Estimates, from a fitted model

compound | ML-estimated enthalpy of formation from the elements [eV/atom]
RuCuF6: -1.9
Bi2TeS2: -0.27
LiH2ClO5: -0.8
Mg11Yb: -0.05
SbCoSe4: -0.30
FeBeOF3: -2.8
Nd4Te2RuS6: -1.8
Co0.5Fe5.5N5.4: -0.19
ZnNa2O2: -1.6
La3Ga22: -0.34
YPd (Pm-3m): -0.9
Bi0.97Sb0.03: 0.00
GaTi5: -0.21
ZnRbBr3: -1.6
ZrCaLi2O4: -3.1
Pb2IrF12: -1.9
Eu4Sc: -0.07
Tl3Au: -0.02
Nb4La: 0.05
Sn3Zn3Hf3S2O21: -2.3
Zn0.98Cd0.02Te: -0.60
Li2SeCl6: -1.1
SGeO4: -1.5
KClO2F2: -1.1
Mo2Bi6O15: -1.6
Yb3RbK3TeF17: -3.5
Pb5Sr2Rb6O15: -1.6
Y6SO12: -3.6
Ag5As2 (Ibam): 0.03
BiZn3LiO5: -1.7
Cr3AsCl9Br3: -1.1
Os2B: -0.10